Formula & Space group & Theory & Vibrational Helmholtz free energy at 200 K [meV atom⁻¹] \\
\hline
rhombohedral La1 O2 Rb1 & R-3m & ML-r2SCAN & 14.8 \\
monoclinic As3 Ir1 O9 & C2/c & ML-r2SCAN & 67.4 \\
orthorhombic Ba1 Cu1 O3 Y1 & Pbcm & ML-r2SCAN & 30.4 \\
hexagonal Co1 Cs1 I3 & P63/mmc & ML-r2SCAN+U+rVV10 & -35.9 \\